# Output of a DFT surrogate for known or invented materials

Calculations on the (010) triclinic C4H12O14P2Zn surface (space group P-1) (from the bulk band edges) with ML-HSE06 yield an ionization energy of 7.78 eV.
Calculations on triclinic VMg2SrO6 (space group P1) with ML-r²SCAN+U yield an estimated energy band gap of 1.17 eV.
With ML-r2SCAN, we obtain for tetragonal PtK4Rb4 (space group I4/m) an E_f of -0.02 eV per atom.
Calculations on the In0.5625Al0.1875Ga0.25As/In0.4375Al0.4375Ga0.125As interface, (001) orientation, at the in-plane lattice constant of InP with ML-HSE06+SOC (remark: this method failed a lab check) yield a conduction band offset ΔE_c (positive if lower in In0.5625Al0.1875Ga0.25As) of 0.29 eV.
Calculations on CdP2 (100) grown on TiN (100) with ML-r²SCAN+rVV10 (remark: this method failed a lab check) yield a W_sep of 0.83 J m⁻².
Calculations on the (10-12) hexagonal Bi2Ta3Sc2C4 surface (space group P63/mmc) with an ML model of the study of adsorption in HSE06 (starting from r²SCAN's structures) yield an E_ad of O using HSE06 of -1.75 eV.
With ML-r2SCAN, we obtain for monoclinic Sn4PdRh2 (space group C2/m) an intraband plasma frequency of 4.73 eV.
Calculations on the Al0.875In0.125Sb/Al0.9375In0.0625Sb interface, (001) orientation, at the in-plane lattice constant of InAs with ML-HSE06+SOC (remark: this method failed a lab check) yield a conduction band offset ΔE_c (positive if lower in In0.125Al0.875Sb) of 0.00 eV.